Surrogate-model predictions

Calculations on silver(001) on a B-ended molybdenum diboride (0001) (rhombohedral molybdenum diboride type) substrate with ML-estimated r²SCAN+rVV10 (remark: this method has passed no lab check, and failed one on pairs that react) yield a W_sep of 2.3 J m-2.
With ML-estimated r²SCAN+rVV10, we obtain for cubic copper(110) deposited on cubic ZrIr3(100) a W_sep of 4 J m-2.